# A fitted model's guesses for known or invented materials

| Compound | Symmetry | Functional | Bulk modulus K [GPa] |
|---|---|---|---|
| ZrNi3Y4O14 | Pmna, orthorhombic | ML-r2SCAN+U | 196 |
| Pd6Ga2As | P-62m | ML-r2SCAN meta-GGA | 159 |
| TlCr2PaO8 | C2/m | ML-r2SCAN meta-GGA | 30.5 |
| Hg3Te2S | Imm2, orthorhombic | ML-GGA-PBEsol | 46.1 |
| Bi15Ag14ZrBa7 | P4/nmm, tetragonal | ML-r2SCAN+rVV10 | 51.5 |
| Ga4ZnAg3Lu2 | P-4m2, tetragonal | ML-r2SCAN meta-GGA | 92 |
| WMn2O5 | Immm, orthorhombic | ML-r2SCAN+rVV10 | 128 |
| Ga3Na4BSe8 | R-3m, rhombohedral | ML-r2SCAN meta-GGA | 36.7 |